CrCa on amorphous ZrO2 by ML-r2SCAN (remark: a learned potential made the glass) → work of separation with slabs frozen at the interface geometry 3.28 J m-2
a-Al₂O₃/crystalline Mo₃AlC₄ interface, with 7 O/nm² at the interface by ML-r2SCAN (remark: a learned potential made the glass) → work of separation with slabs frozen at the interface geometry 2.12 J m-2
AgAl on amorphous Al2O3 with 7 O/nm² between them by ML-r2SCAN (remark: a learned potential made the glass) → work of separation with slabs frozen at the interface geometry 3.61 J m-2
a-ZrO₂/Lu₃Ta interface by ML-r2SCAN (remark: a learned potential made the glass) → work of separation with slabs frozen at the interface geometry 4.73 J m-2
a-SiO₂/MgPd interface by ML-r2SCAN (remark: a learned potential made the glass) → work of separation with slabs frozen at the interface geometry 1.14 J m-2
a-Al₂O₃/PtTc interface by ML-r2SCAN (remark: a learned potential made the glass) → work of separation with slabs frozen at the interface geometry 1.71 J m-2
Ni3Y on amorphous Al2O3 by ML-r2SCAN (remark: a learned potential made the glass) → work of separation with slabs frozen at the interface geometry 2.44 J m-2
a-Al₂O₃/crystalline AlTc interface by ML-r2SCAN (remark: a learned potential made the glass) → work of separation with slabs frozen at the interface geometry 2.06 J m-2
crystalline Y3GaN4 on amorphous HfO2 with 4.5 O/nm² between them by ML-r2SCAN (remark: a learned potential made the glass) → work of separation with slabs frozen at the interface geometry 3.77 J m-2
a-HfO₂/Sn₃Ir interface by ML-r2SCAN (remark: a learned potential made the glass) → work of separation with slabs frozen at the interface geometry 0.41 J m-2
a-HfO₂/In₃La interface by ML-r2SCAN (remark: a learned potential made the glass) → work of separation with slabs frozen at the interface geometry 1.81 J m-2
NiMo on amorphous SiO2 by ML-r2SCAN (remark: a learned potential made the glass) → work of separation with slabs frozen at the interface geometry 1.00 J m-2
a-HfO₂/crystalline Os₃Tc interface by ML-r2SCAN (remark: a learned potential made the glass) → work of separation with slabs frozen at the interface geometry 1.85 J m-2
VHf on amorphous Al2O3 by ML-r2SCAN (remark: a learned potential made the glass) → work of separation with slabs frozen at the interface geometry 3.79 J m-2
a-HfO₂/crystalline Tc₃Al interface, with 2 O/nm² at the interface by ML-r2SCAN (remark: a learned potential made the glass) → work of separation with slabs frozen at the interface geometry 2.20 J m-2
a-HfO₂/largely disordered Tl₃Ir interface by ML-r2SCAN (remark: a learned potential made the glass) → work of separation with slabs frozen at the interface geometry 0.49 J m-2